Estimates for ideal, clean interfaces

I4/mmm In(001) on Fdd2 Ba3P4(110) was studied in estimated r2SCAN+rVV10 (remark: this method failed a lab check: work of separation), where its work of separation equals 0.78 J m⁻².

Within estimated r2SCAN+rVV10, a TmTl(110) (Pm-3m)/PtSe2(0001) (P-3m1) stack is found to have a work of separation of 1.52 J m⁻².

Within estimated r2SCAN+rVV10, a Bi2OS2(001) (P4/nmm)/ZnIn2Se4(100) (I-4) stack is found to have a work of separation of 0.25 J m⁻².

Within estimated r2SCAN+rVV10, a CaTiO3(010) (Pnma)/SrWO4(001) (I4_1/a) stack is found to have a work of separation of 1.38 J m⁻².

Within estimated r2SCAN+rVV10, a ThGe(100) (Fm-3m)/V3Ge(100) (Pm-3n) stack is found to have a work of separation of 2.52 J m⁻².

Within estimated r2SCAN+rVV10, an Ir(111) (Fm-3m)/LiPb(11-20) (R-3m) stack is found to have a work of separation of 2.72 J m⁻².

W(110)/rock salt-structured VC(001) was studied in estimated r2SCAN+rVV10 (remark: this method has passed no lab check, and failed one on pairs that react), where its work of separation equals 4.26 J m⁻².

Within estimated r2SCAN+rVV10, a PdAs2(110) (Pa-3)/PdCoO2(01-12) (R-3m) stack is found to have a work of separation of 1.46 J m⁻².